compound	symmetry	system	theory	site-exchange energy for two neighboring atoms [eV]
MoAs (molybdenum monoarsenide)	Pnma, No. 62	pair of Mo_As and As_Mo antisite defects, charge: 0	ML-r²SCAN	4.13
La4GeTe3	I4/mmm, No. 139	pair of La_Ge and Ge_La antisite defects, charge: 0	ML-r²SCAN+rVV10	5.09
W2FePd	Pmm2, No. 25	pair of W_Fe and Fe_W antisite defects, charge: 0	ML-r²SCAN	0.17
GeRu7O16	Immm, No. 71	pair of Ru_Ge and Ge_Ru antisite defects, charge: 0	ML-r²SCAN	-0.15
Sc2CuGe	R3m, No. 160	pair of Cu_Ge and Ge_Cu antisite defects, charge: 0	ML-r²SCAN	0.62
CrRh3	Pm-3m, No. 221	pair of Cr_Rh and Rh_Cr antisite defects, charge: 0	ML-r²SCAN	0.75
CaTa6Fe2Cu3O9	R-3m, No. 166	pair of Cu_Fe and Fe_Cu antisite defects, charge: 0	ML-r²SCAN+U	0.89
La3CuAg2	P4/mmm, No. 123	pair of La_Ag and Ag_La antisite defects, charge: 0	ML-r²SCAN	1.50
La3Sc7InGe2Te4	Imm2	Sc and Ge on each other's sites, charge: 0	ML-r²SCAN	2.80
Sr8Zn2Ga	C2/m, No. 12	pair of Zn_Ga and Ga_Zn antisite defects, charge: 0	ML-r²SCAN	0.08
Lu<sub>3</sub>AsO<sub>7</sub>	No. 63	single As ↔ Lu site swap, charge: 0	ML-r²SCAN	2.75
C15 GdNi2	-	pair of Gd_Ni and Ni_Gd antisite defects, charge: 0	ML-r²SCAN	2.57
V2Ru3Zn	P4/mmm, No. 123	V–Zn exchange defect, charge: 0	ML-r²SCAN	0.07
CoNbS2	Pnma, No. 62	pair of Co_Nb and Nb_Co antisite defects, charge: 0	ML-r²SCAN	2.69
Zr4C2P	Cmcm	P and C on each other's sites, charge: 0	ML-r²SCAN	1.90
Mn5Zn5Si2As4	P63/mcm, No. 193	pair of As_Si and Si_As antisite defects, charge: 0	ML-r²SCAN	0.55
La2Au3In4Sn	P-4m2, No. 115	pair of In_Sn and Sn_In antisite defects, charge: 0	ML-r²SCAN	-0.12
BiNi2BAs2O10	P21/m, No. 11	pair of Bi_Ni and Ni_Bi antisite defects, charge: 0	ML-r²SCAN+U	2.20
Ca3Ta3Ti2Te7IrO9	Cmc21, No. 36	pair of Ca_Ti and Ti_Ca antisite defects, charge: 0	ML-r²SCAN	2.17
Y4PtAl3	Pmm2, No. 25	pair of Y_Pt and Pt_Y antisite defects, charge: 0	ML-r²SCAN	2.62
YZn	Cmcm, No. 63	pair of Zn_Y and Y_Zn antisite defects, charge: 0	ML-r²SCAN	2.60
CdTi4(AsO4)6	P-1, No. 2	pair of Ti_Cd and Cd_Ti antisite defects, charge: 0	ML-r²SCAN	1.97
AgIn	P21/m	Ag and In on each other's sites, charge: 0	ML-r²SCAN	0.29
K2Ba2GaGe2	Pmmn	Ge and Ga on each other's sites, charge: 0	ML-r²SCAN	0.34